Estimates, from a fitted model

For each compound: ML-estimated static dielectric constant ε_s; ML-estimated formation enthalpy [eV per atom]
V2CaBa3O9 | 15.1 -3.12
Ce0.51Nd0.49O1.85 | 22.6 -3.77
hexagonal Al4Na3KSi4S16 (P6_3, #173) | 7.5 -1.24
AuI3 | 8.3 -0.06
Na1.9Ag0.1MoO4 | 6.5 -2.11
KFO3 | 5.7 -1.16
ZnInGeO5H | 9.1 -1.79
NaMgVO4 | 8.0 -2.63
cubic C0.97O0.03 (Fd-3m, #227) | 5.6 -0.05
Ca3LaNb3O12 | 34.1 -3.29
DyTiNbO6 | 27.0 -3.36
Ag4SrO18P6 | 8.5 -2.14
hexagonal MgKAs3O9 (P-6c2, #188) | 7.3 -1.85
BaNdCaO5B | 16.8 -3.34
YErO3 | 15.9 -3.93
Ta0.4Nb0.6AgO3 | 390 -2.14